Surrogate-model predictions

Task: estimate the ML-r²SCAN+rVV10 result for YbPd(110) grown on Rb2PtS2(001) (remark: this method failed a lab check: work of separation).
Answer: W_sep 0.9 J/m2

Q: What does ML-r²SCAN+rVV10 give for R3c BiFeO3(11-20) on Pnma SrHfO3(001)?
A: The W_sep is 2.7 J/m2.

Task: estimate the ML-r²SCAN+rVV10 result for Zr2InN(0001) grown on AlF3(0001) (remark: this method failed a lab check: work of separation).
Answer: W_sep 1.8 J/m2

Q: What does ML-r²SCAN+rVV10 give for Fd-3m LaMg2(111) on P-3m1 PtSe2(0001)?
A: The W_sep is 2.1 J/m2.

Task: estimate the ML-r²SCAN+rVV10 result for Pm-3m LaPd3(111) on Fm-3m Al(100).
Answer: W_sep 2.6 J/m2

Task: estimate the ML-r²SCAN+rVV10 result for ScNi2(111) grown on YB4(100).
Answer: W_sep 3.4 J/m2

Task: estimate the ML-r²SCAN+rVV10 result for HfGe2(010) grown on RbSmO2(10-14) (remark: this method failed a lab check: work of separation).
Answer: W_sep 1.6 J/m2

Q: What does ML-r²SCAN+rVV10 give for YB2(10-11) grown on RbTbSe2(10-14) (remark: this method failed a lab check: work of separation)?
A: The W_sep is 1.1 J/m2.

Task: estimate the ML-r²SCAN+rVV10 result for Ti2GaC(0001) grown on rhombohedral LaAlO3(0001) (remark: this method failed a lab check: work of separation).
Answer: W_sep 2 J/m2

Q: What does ML-r²SCAN+rVV10 give for NaYS2(10-14) grown on monoclinic ZrO2(111)?
A: The W_sep is 0.8 J/m2.

Q: What does ML-r²SCAN+rVV10 give for Pm-3m ScRh3(110) on I4/mcm CoSn2(100)?
A: The W_sep is 3.3 J/m2.

Q: What does ML-r²SCAN+rVV10 give for NbC(100) grown on AlInAs2(100) [zincblende (110)] (remark: this method failed a lab check: work of separation)?
A: The W_sep is 0.9 J/m2.

Q: What does ML-r²SCAN+rVV10 give for CoSn2(101) grown on LaZn(110)?
A: The W_sep is 2 J/m2.

Task: estimate the ML-r²SCAN+rVV10 result for Cr(111) grown on Mo2C(101).
Answer: W_sep 4.6 J/m2

Task: estimate the ML-r²SCAN+rVV10 result for Ta2N(0001) grown on PrAlO3(0001) (remark: this method failed a lab check: work of separation).
Answer: W_sep 2.2 J/m2

Q: What does ML-r²SCAN+rVV10 give for Cmcm CaAg(111) on I-42d CuBSe2(110) (remark: this method failed a lab check: work of separation)?
A: The W_sep is 1.1 J/m2.